Output of a DFT surrogate for possibly hypothetical materials (not calculations)

Calculations on K on Ra's site in RaLa2O4 (space group P1) with ML-r²SCAN with HSE06 band edges (remark: further charges may be stable) yield an E(0/1-) - E_VBM of 0.8 eV.
Calculations on the Ge_{Bi} defect in SrBeBiH (space group P6_3mc) with ML-r²SCAN with HSE06 band edges (remark: further charges may be stable) yield an E(0/1-) - E_VBM of 0.1 eV.
With ML-r²SCAN with HSE06 band edges, we obtain for the N_{O} defect in CaTiV2O8 (space group I-4m2) (remark: further charges may be stable) an E(0/1-) - E_VBM of 1.7 eV.
Calculations on the Va_{Se} defect in CuCrSe2 (space group R3m) with ML-HSE06 (remark: further charges may be stable) yield an E(0/1-) - E_VBM of 0.8 eV.
Calculations on the S_{F} defect in K3PtF (space group Pm-3m) with ML-DD-RSH-CAM (remark: further charges may be stable) yield an E(0/1-) - E_VBM of 1.4 eV.
Calculations on the Zr_{La} defect in K2LaIO6 (space group R3) with ML-r²SCAN with HSE06 band edges (remark: further charges may be stable) yield an E(0/1-) - E_VBM of 3.3 eV.
With ML-DD-RSH-CAM, we obtain for the Mg_{Nd} defect in Nd2TiO5 (space group Pnma) (remark: further charges may be stable; 4f levels left out) an E(0/1-) - E_VBM of 2.0 eV.
With ML-HSE06, we obtain for the N_{S} defect in AgMg2InS4 (space group I-42m) (remark: further charges may be stable) an E(0/1-) - E_VBM of 0.9 eV.
Calculations on the O_{F} defect in HgSO3F (space group P2_1) with ML-r²SCAN with HSE06 band edges (remark: further charges may be stable) yield an E(0/1-) - E_VBM of 1.5 eV.
Calculations on the Va_{Li} defect in Li2LuIO6 (space group R3) with ML-HSE06 (remark: further charges may be stable) yield an E(0/1-) - E_VBM of 0.8 eV.
Calculations on the Cr_{Mg} defect in BaMg5Bi4 (space group P-3m1) with ML-HSE06 (remark: further charges may be stable) yield an E(0/1-) - E_VBM of 0.2 eV.
With ML-r²SCAN with HSE06 band edges, we obtain for the Va_{V} defect in Ac3V5Bi2S12O7 (space group P2_1) (remark: further charges may be stable) an E(0/1-) - E_VBM of 0.7 eV.